Approximate values from a learned model for real and hypothetical materials (not simulated directly):

ML-r²SCAN with HSE06's shift predicts that amorphous Pb/Nb-doped TiO<sub>2</sub> (19 cation % Pb and 4 cation % Nb) (remark: a learned potential made the glass; this method failed a lab check) has a predicted Tauc gap of 3.74 eV.